compound, space group, system, method, formation energy E_f [eV]
cubic LiAu3Ga, P213, "V_Li (q = 0), Li-rich", ML-r2SCAN meta-GGA, 1.5